Surrogate-model predictions

rutile (TiO2), 1NN complex of Zr occupying one Ti site with the Ti monovacancy; ML-HSE06 (remark: shallow levels aren't counted); transition level above valence band (0/-4) 1.08 eV
θ-Al2O3, one Te atom in place of a host O atom directly beside one Cr atom in an interstitial position; ML-predicted HSE06 (remark: shallow levels aren't counted); ε(+2/+1) above the valence band maximum 2.79 eV